{"formula": "V12WGe3", "sg": "#47", "case": "(114) surface plane", "xc": "ML-r²SCAN", "adsorption energy of H by r2SCAN [eV]": -1.20}
{"formula": "LuBaSi", "sg": "#129", "case": "(101) surface plane", "xc": "ML-RPBE", "adsorption energy of H by RPBE [eV]": -0.70}
{"formula": "Ag3TaTe4", "sg": "Pm-3m", "case": "(110) surface", "xc": "ML-RPBE", "adsorption energy of H by RPBE [eV]": 0.69}
{"formula": "Pb2Sn2O7", "sg": "#227", "case": "(110) surface plane", "xc": "ML-RPBE", "adsorption energy of N by RPBE [eV]": 1.67}